In place of calculations or measurements, all entries below give a machine-learned model's estimate of what the named method would yield. Some random noise has been added.

The binding energy (positive if they attract) (between neutral defects) that ML-estimated HSE06 assigns to interstitial Fe next to interstitial Na in cubic Y2O3 (Ia-3) is 0.13 eV.
Q: What is the ML-estimated r2SCAN solute segregation energy (energy with the dopant at its preferred interface site less that with it in the semiconductor) for substitutional In on the Si site at the interface of silicon(110) with an overlayer of Sr$_{5}$Ge$_{3}$ (remark: an idealized interface)? A: -1.6 eV.
In the case of Ti-terminated pentatitanium trisilicide (0001) (Mn5Si3 type) covered first with an amount of B equivalent to 0.56 ML and then with cobalt(0001) (remark: this method has passed no lab check, and failed one on pairs that react), the relaxed work of separation (cost per unit area of detaching the film, with the impurity on the more favourable face) from ML-estimated r2SCAN+rVV10 is 3.7 J/m^2.
For the binding energy E_b (isolated defects minus complex) for neutral defects of B_Ge–Be_Ge in diamond-cubic germanium, ML-estimated HSE06 yields 0.2 eV.
With the ML-estimated r2SCAN functional, the separation energy per unit area (after relaxation, impurity kept on the side that minimizes the energy) for rhodium(111) bonded to magnesium oxide (110) (rock salt type) with an amount of H equivalent to 0.20 ML in between (remark: not checked against measurements) works out to 1.5 J/m^2.
Density functional theory with ML-estimated r2SCAN puts the segregation energy (negative when the best interface site is more stable than a site inside the semiconductor) for a single Zn interstitial where NbAu$_{2}$ meets silicon(111) (remark: an idealized interface) at about -2.31 eV.
With exchange and correlation described by ML-estimated r2SCAN, the best-site segregation energy for an interstitial Cl atom at the AuSn/silicon(100) interface (remark: an idealized interface) is about -3.1 eV.
